Estimated by a model fitted to DFT

## HfRu(100) [Pm-3m]/ScNi₂(111) [Fd-3m] stack
ML-estimated r2SCAN+rVV10 results
work of separation: 4.56 J/m²

## CaMg₂Bi₂(0001) [P-3m1]/Li₃Sb(111) [Fm-3m] stack
ML-estimated r2SCAN+rVV10 results
work of separation: 1.22 J/m²

## RbDyO₂(0001) [R-3m]/Ba₂ZrS₄(001) [I4/mmm] stack
ML-estimated r2SCAN+rVV10 results
work of separation: 0.29 J/m²

## film of Be(0001) on tugarinovite-type MoO₂(−101)
ML-estimated r2SCAN+rVV10 results
remark: this method has passed no lab check, and failed one on pairs that react
work of separation: 2.79 J/m²

## Ga(111) [Cmce]/NbAs(101) [I4₁md] stack
ML-estimated r2SCAN+rVV10 results
work of separation: 2.25 J/m²

## TaS₂(0001) [P6₃/mmc]/LaB₆(111) [Pm-3m] stack
ML-estimated r2SCAN+rVV10 results
work of separation: 1.07 J/m²

## Fm-3m Ag(111) on R-3m SrCN2(01-12)
ML-estimated r2SCAN+rVV10 results
remark: this method failed a lab check: work of separation
work of separation: 0.57 J/m²

## PdSi(011) [Pnma]/Pd(111) [Fm-3m] stack
ML-estimated r2SCAN+rVV10 results
work of separation: 3.77 J/m²

## B₁₃C₂(0001) [R-3m]/CuAu(001) [P4/mmm] stack
ML-estimated r2SCAN+rVV10 results
work of separation: 3.39 J/m²

## NiMnSb(100) [F-43m]/TiSb₂(110) [I4/mcm] stack
ML-estimated r2SCAN+rVV10 results
work of separation: 2.54 J/m²

## TiB₂(10-11) [P6/mmm]/LaInO₃(100) [Pnma] stack
ML-estimated r2SCAN+rVV10 results
remark: this method failed a lab check: work of separation
work of separation: 2.22 J/m²

## Hf₂Si(001) [I4/mcm]/PtSb(10-11) [P6₃/mmc] stack
ML-estimated r2SCAN+rVV10 results
work of separation: 4.15 J/m²

## I-42m Ag2BaGeS4(100) on R-3m Sr2NI(0001)
ML-estimated r2SCAN+rVV10 results
work of separation: 0.64 J/m²

## Co₂MnSi(111) [Fm-3m]/Cu(100) [Fm-3m] stack
ML-estimated r2SCAN+rVV10 results
work of separation: 3.39 J/m²

## Ti₃AlC(111) [Pm-3m]/Ni₃Sn₄(001) [C2/m] stack
ML-estimated r2SCAN+rVV10 results
work of separation: 3.16 J/m²

## MnPd(001) [P4/mmm]/Hf₂Si(001) [I4/mcm] stack
ML-estimated r2SCAN+rVV10 results
work of separation: 3.67 J/m²

## R-3 Pd20Te7(11-20) on Pnma Ni2Ge(100)
ML-estimated r2SCAN+rVV10 results
work of separation: 2.56 J/m²

## YB₁₂(111) [Fm-3m]/NdCd(110) [Pm-3m] stack
ML-estimated r2SCAN+rVV10 results
work of separation: 3.35 J/m²

## Mo₃B₂(201) [P4/mbm]/YbHg(110) [Pm-3m] stack
ML-estimated r2SCAN+rVV10 results
work of separation: 2.95 J/m²

## Bi₂O₂Se(112) [I4/mmm]/MgBr₂(0001) [P-3m1] stack
ML-estimated r2SCAN+rVV10 results
work of separation: 0.25 J/m²

## TiN(100) [Fm-3m]/PtSn₂(110) [Fm-3m] stack
ML-estimated r2SCAN+rVV10 results
work of separation: 1.03 J/m²

## Ti₂GaC(0001) [P6₃/mmc]/RuAl(110) [Pm-3m] stack
ML-estimated r2SCAN+rVV10 results
work of separation: 5.19 J/m²

## film of Ni(001) on olivine-type BeAl₂O₄(101)
ML-estimated r2SCAN+rVV10 results
remark: this method failed a lab check: a work of adhesion's change between two substrates
work of separation: 1.58 J/m²

## Bi₂Ru₂O₇(100) [Fd-3m]/Sr₂Sn(100) [Pnma] stack
ML-estimated r2SCAN+rVV10 results
remark: this method failed a lab check: work of separation
work of separation: 2.78 J/m²